{"formula": "Ga71As6Sb23 glass", "xc": "ML-HSE", "remark": "a learned potential made the glass", "estimated electronic band gap ignoring tail states [eV]": 1.6}
{"formula": "amorphous Si59Sr25Mg16 oxide", "xc": "ML-r²SCAN", "remark": "a learned potential made the glass", "estimated Eg (with band tails) [eV]": 4.4}
{"formula": "Ge30Si26Se18S26 glass", "xc": "ML-HSE", "remark": "a learned potential made the glass", "estimated electronic band gap ignoring tail states [eV]": 2.0}
{"formula": "amorphous Al50Si37Sr13 oxynitride with 30% N", "xc": "ML-HSE", "remark": "a learned potential made the glass", "estimated Eg (with band tails) [eV]": 4.2}
{"formula": "amorphous Sb84Al11La5 oxynitride with 36% N", "xc": "ML-r²SCAN", "remark": "a learned potential made the glass", "estimated Eg (with band tails) [eV]": 2.0}
{"formula": "amorphous Si72Ta28 oxynitride with 14% N", "xc": "ML-r²SCAN", "remark": "a learned potential made the glass", "estimated Eg (with band tails) [eV]": 2.8}
{"formula": "Ge9As9Sb37Te16S29 glass", "xc": "ML-HSE", "remark": "a learned potential made the glass", "estimated electronic band gap ignoring tail states [eV]": 1.6}
{"formula": "(Al2O3)0.425(SiO2)0.333(Y2O3)0.125(La2O3)0.117 glass", "xc": "ML-HSE", "remark": "a learned potential made the glass", "estimated Eg (with band tails) [eV]": 5.5}
{"formula": "amorphous La62Si33Ta5 oxynitride with 34% N", "xc": "ML-r²SCAN", "remark": "a learned potential made the glass", "estimated Eg (with band tails) [eV]": 3.0}
{"formula": "As20S80 glass (at.%)", "xc": "ML-r²SCAN+D3", "remark": "a learned potential made the glass", "estimated electronic band gap ignoring tail states [eV]": 2.2}
{"formula": "Ge20As19Se61 glass", "xc": "ML-HSE", "remark": "a learned potential made the glass", "estimated electronic band gap ignoring tail states [eV]": 2.3}
{"formula": "amorphous Si76Ti12Sr12 oxynitride with 22% N", "xc": "ML-HSE", "remark": "a learned potential made the glass", "estimated Eg (with band tails) [eV]": 3.4}
{"formula": "Ta0.61Si0.29Mg0.1O1.103N0.735 glass", "xc": "ML-HSE", "remark": "a learned potential made the glass", "estimated Eg (with band tails) [eV]": 3.2}
{"formula": "(Al2O3)0.387(La2O3)0.226(SiO2)0.387 glass", "xc": "ML-HSE", "remark": "a learned potential made the glass", "estimated Eg (with band tails) [eV]": 5.5}
{"formula": "As49Te51 glass", "xc": "ML-r²SCAN+D3", "remark": "a learned potential made the glass", "estimated electronic band gap ignoring tail states [eV]": 1.0}
{"formula": "amorphous Mg58As28Al14 oxide", "xc": "ML-r²SCAN", "remark": "a learned potential made the glass", "estimated Eg (with band tails) [eV]": 3.6}